C18H10N2SSe (space group Pmn21) was studied in ML-r2SCAN+rVV10, where its longitudinal sound speed equals 3.5 km/s.